Estimated by a model fitted to DFT

Q: What does ML-predicted r²SCAN+rVV10 give for a MgAl$_2$Se$_4$(0001)/Rb$_2$O(100) stack?
A: The interfacial work of separation is 0.2 J/m2.

Task: estimate the ML-predicted r²SCAN+rVV10 result for a Cr$_3$C$_2$(001)/ZnGa$_2$Se$_4$(100) stack (remark: this method failed a lab check: work of separation).
Answer: interfacial work of separation 1.9 J/m2

Q: What does ML-predicted r²SCAN+rVV10 give for a ZrC(100)/ThRh$_3$(100) stack?
A: The interfacial work of separation is 3.7 J/m2.

Q: What does ML-predicted r²SCAN+rVV10 give for TiN(001) on Sr2TiO4(001) (K2NiF4 structure) (remark: this method failed a lab check: a work of adhesion's change between two substrates)?
A: The interfacial work of separation is 0.9 J/m2.

Task: estimate the ML-predicted r²SCAN+rVV10 result for an YCu$_5$(0001)/ZrSiSe(001) stack.
Answer: interfacial work of separation 1.5 J/m2

Q: What does ML-predicted r²SCAN+rVV10 give for a NaErS$_2$(10$\bar{1}$4)/K$_2$Se$_3$(010) stack?
A: The interfacial work of separation is 0.6 J/m2.

Q: What does ML-predicted r²SCAN+rVV10 give for the Ir(001)–MoB(110) interface (remark: this method has passed no lab check, and failed one on pairs that react)?
A: The interfacial work of separation is 5.2 J/m2.

Q: What does ML-predicted r²SCAN+rVV10 give for I4/mmm Sr2TiO4(001) on I4/mcm BaTe2(101)?
A: The interfacial work of separation is 0.5 J/m2.

Task: estimate the ML-predicted r²SCAN+rVV10 result for an Ag(100)/GeAsSe(001) stack (remark: this method failed a lab check: work of separation).
Answer: interfacial work of separation 0.7 J/m2

Task: estimate the ML-predicted r²SCAN+rVV10 result for a CoSn(20$\bar{2}$1)/LaNbO$_4$(110) stack (remark: this method failed a lab check: work of separation).
Answer: interfacial work of separation 0.8 J/m2

Task: estimate the ML-predicted r²SCAN+rVV10 result for a cubic TaN(100)/RbLuS$_2$(10$\bar{1}$1) stack (remark: this method failed a lab check: work of separation).
Answer: interfacial work of separation 0.6 J/m2

Task: estimate the ML-predicted r²SCAN+rVV10 result for a CrB$_4$(101)/NdB$_3$O$_6$(10$\bar{1}$) stack (remark: this method failed a lab check: work of separation).
Answer: interfacial work of separation 0.9 J/m2

Q: What does ML-predicted r²SCAN+rVV10 give for an YPd$_3$(110)/Sc$_3$InN(100) stack?
A: The interfacial work of separation is 3.2 J/m2.

Q: What does ML-predicted r²SCAN+rVV10 give for a HoTl(111)/BaO(100) stack (remark: this method failed a lab check: work of separation)?
A: The interfacial work of separation is 1.1 J/m2.

Q: What does ML-predicted r²SCAN+rVV10 give for an In(001)/ZrSi(111) stack?
A: The interfacial work of separation is 1.5 J/m2.

Q: What does ML-predicted r²SCAN+rVV10 give for a W$_2$B(101)/Pa(110) stack?
A: The interfacial work of separation is 4.8 J/m2.

Q: What does ML-predicted r²SCAN+rVV10 give for a Ta$_3$Al$_2$C(110)/CaAg(001) stack?
A: The interfacial work of separation is 2.2 J/m2.

Q: What does ML-predicted r²SCAN+rVV10 give for the NiAl(110)–WSi$_2$(110) interface (remark: this method has passed no lab check, and failed one on pairs that react)?
A: The interfacial work of separation is 3.4 J/m2.

Q: What does ML-predicted r²SCAN+rVV10 give for a PrMg$_2$(111)/YbIn(111) stack?
A: The interfacial work of separation is 2 J/m2.

Task: estimate the ML-predicted r²SCAN+rVV10 result for a MgAu(111)/SrTl(110) stack.
Answer: interfacial work of separation 1.7 J/m2

Task: estimate the ML-predicted r²SCAN+rVV10 result for a Ti$_3$AlC(100)/Ru$_2$Si(001) stack.
Answer: interfacial work of separation 3.9 J/m2

Q: What does ML-predicted r²SCAN+rVV10 give for P63/mmc VP(10-10) on Pmn21 Cu2MgSiS4(010) (remark: this method failed a lab check: work of separation)?
A: The interfacial work of separation is 0.7 J/m2.

Task: estimate the ML-predicted r²SCAN+rVV10 result for a Ni$_5$Ge$_3$(100)/CdZnTe$_2$(100) [zincblende (110)] stack (remark: this method failed a lab check: work of separation).
Answer: interfacial work of separation 1.3 J/m2

Q: What does ML-predicted r²SCAN+rVV10 give for Fd-3m Ge(110) on F-43m ScPtSb(110)?
A: The interfacial work of separation is 1.8 J/m2.

Task: estimate the ML-predicted r²SCAN+rVV10 result for I-4 ZnAl2Se4(100) on Fm-3m KH(100).
Answer: interfacial work of separation 0.3 J/m2

Task: estimate the ML-predicted r²SCAN+rVV10 result for P2/c NiWO4(120) on P-3m1 Ba5Nb4O15(0001).
Answer: interfacial work of separation 1.1 J/m2

Task: estimate the ML-predicted r²SCAN+rVV10 result for the Be(0001)–LiF(001) interface (remark: this method failed a lab check: a work of adhesion's change between two substrates).
Answer: interfacial work of separation 0.3 J/m2

Task: estimate the ML-predicted r²SCAN+rVV10 result for a ScN(100)/SiO$_2$(001) [P4$_1$2$_1$2] stack.
Answer: interfacial work of separation 1.9 J/m2

Q: What does ML-predicted r²SCAN+rVV10 give for a LaRhO$_3$(100)/LaFeO$_3$(100) stack?
A: The interfacial work of separation is 3.3 J/m2.

Q: What does ML-predicted r²SCAN+rVV10 give for a La$_2$TiO$_5$(001)/BaSiN$_2$(010) stack?
A: The interfacial work of separation is 0.7 J/m2.

Task: estimate the ML-predicted r²SCAN+rVV10 result for a Cs$_2$P$_3$(111)/Mg$_2$Ge(110) stack.
Answer: interfacial work of separation 0.5 J/m2

Task: estimate the ML-predicted r²SCAN+rVV10 result for a Ba$_3$SnO(100)/HfB$_2$(0001) stack.
Answer: interfacial work of separation 2.5 J/m2